Estimates only: a machine-learned model predicted what each named method would give, and no value below is a calculation or measurement. Some random noise has been added.

For substitutional Sb on the Si site at an interface site in the PtIn2/Si(001) stack (remark: an idealized interface), the segregation energy (dopant energy at the best interface site minus that inside the semiconductor) expected from ML-estimated r2SCAN is about -1.33 eV.
The ML-estimated r2SCAN value of the interface segregation energy (lowest-energy interface site minus semiconductor bulk site) for a single Te atom replacing Si located at the Si(110)/Sb (arsenic type) boundary (remark: an idealized interface) is about -1.54 eV.
In this work, the interfacial dopant segregation energy for an interface between ErAs and Ge(110) containing substitutional S (remark: an idealized interface) at the ML-estimated r2SCAN level is -4.39 eV.
Evaluating the bulk-to-interface segregation energy for the Ni interstitial at an interface site in the amorphous TiO2/Ge(001) stack (remark: an idealized interface; a learned potential made the glass) with ML-estimated r2SCAN gives -0.1 eV.
According to ML-estimated r2SCAN, the segregation energy per atom (most stable interface position minus a position inside the semiconductor) for a single Na interstitial at the interface of Ge(111) with an overlayer of CoSi2 (remark: an idealized interface) equals -0.4 eV.
Density functional theory with ML-estimated r2SCAN puts the interfacial segregation energy (energy at the preferred interface site, taking the semiconductor interior as zero) for Bi occupying one Si site at the junction of amorphous La0.9Ga0.1O1.5 and SiGe(001) (remark: an idealized interface; a learned potential made the glass) at -0.1 eV.
ML-estimated r2SCAN predicts the segregation energy per atom (most stable interface position minus a position inside the semiconductor) for an interstitial Ti atom at the Ge(110) face beneath a layer of NiSi2 (remark: an idealized interface) to be -3.50 eV.
In ML-estimated r2SCAN, the bulk-to-interface segregation energy associated with Ga at a site normally held by Si sitting between the CaAl2 (relaxed from COD 1010450) film and the Si(111) surface (remark: an idealized interface) is about -0.7 eV.
If ML-estimated r2SCAN is used for a single Au interstitial at the junction of Pt3Si and SiGe(001) (remark: an idealized interface), the resulting segregation energy (best interface site versus semiconductor bulk, negative values favour pile-up) is -2.50 eV.
Note on the Ti2Ga3/Si(001) heterointerface hosting an interstitial Ru atom (remark: an idealized interface): segregation energy (final minus initial energy as the dopant leaves the semiconductor interior for the best interface site) with ML-estimated r2SCAN is -2.6 eV.
